Surrogate-model predictions

We ran ML-predicted HSE06 hybrid DFT on diffusion of the Au_C-Vac_C complex in 3C-CSi in No. 216 (q=+1) and found that its migration barrier is 4.74 eV.